Surrogate-model predictions for real and hypothetical materials:

formula & symmetry & system & theory & result \\
\hline
Mo7(PO4)6 & Fm-3, No. 202 & - & ML-r2SCAN+U & energy change from FM to the most stable non-FM ordering -51 meV per magnetic atom \\
La2IrIn & P21/m, No. 11 & - & ML-DFT-r2SCAN & product of resistivity and electron mean free path along the most favourable axis 17 ×10⁻¹⁶ Ω m² \\
BV2S4 & C2/m, No. 12 & - & ML-DFT-r2SCAN & cohesion energy 4.9 eV atom⁻¹ \\
MgCaO2 & R-3m, No. 166 & (01-12) slab & ML-DFT-r2SCAN & offset of occupied surface levels above the VB edge 0.21 eV \\